Estimates from a network trained on simulations for materials that may not exist.

Within ML-r2SCAN, Y2PdPt3Mn4 (space group P-4m2, no. 115) is found to have an Im ε_inter at ħω = 2 eV of 17. La2In3Sn (space group Pmm2, no. 25) was studied in ML-r2SCAN, where its Im ε_inter at ħω = 0.75 eV equals 20.